crystal; space group; theory; electron m* (∥ c) [m_0]
Ba2 Nd1 S12 Si4; Amm2; ML-r2SCAN+rVV10; 3.3
francium plutonium niobium oxide Fr2PuNb3O12; R-3m; ML-r2SCAN; 1.81
As1 Mg2 O1 Sb1 Sr2; I4mm; ML-r2SCAN+rVV10; 1.26
CuAuGa2S4; I-4; ML-r2SCAN; 0.134